## Si₂₉.₆Sc₅.₄Sr₂.₇Ti₁.₂O₃₈.₅N₂₂.₆ glass
an ML model of a learned potential results
mass density: 2.9 g cm⁻³

## non-crystalline (SrO)0.594(SiO2)0.365(La2O3)0.042
an ML model of a learned potential results
mass density: 4.1 g cm⁻³

## amorphous As26Sb9Se58Te7
an ML model of a learned potential results
mass density: 4.6 g cm⁻³

## amorphous Al54La24Si15Ta7 oxide
an ML model of a learned potential results
mass density: 4.2 g cm⁻³

## amorphous Ge78Sc16Mg6 oxynitride with 15% N
an ML model of a learned potential results
mass density: 3.7 g cm⁻³

## non-crystalline Ga32As18Te15Se12S23 (at.%)
an ML model of a learned potential results
mass density: 4.3 g cm⁻³

## non-crystalline (SiO2)0.758(Sc2O3)0.168(Ta2O5)0.075
an ML model of a learned potential results
mass density: 3.2 g cm⁻³

## amorphous Al43Si42Ti15 oxide
an ML model of a learned potential results
mass density: 2.6 g cm⁻³